Machine-learning estimates, not calculations

{"formula": "3C-carborundum", "case": "Ta–vacancy pair moving on the C sublattice, neutral charge state", "xc": "ML-predicted r2SCAN meta-GGA", "migration barrier [eV]": 5.6}
{"formula": "rutile germanium oxide", "case": "defect pair of Ge-site Si and O-site Te", "xc": "ML-estimated HSE06 hybrid DFT", "association energy (positive if bound) for (Si_Ge-Te_O)^4+ from Si_Ge^0 + Te_O^4+ [eV]": 0.48}
{"formula": "polar orthorhombic hafnium dioxide", "case": "Ni–vacancy pair moving on the Hf sublattice, 2- charge state", "xc": "ML-predicted r2SCAN meta-GGA", "migration barrier [eV]": 2.85}
{"formula": "rutile titanium(IV) oxide", "case": "diffusion of interstitial W, 4+ charge state", "xc": "surrogate HSE06 hybrid DFT", "migration barrier [eV]": 1.81}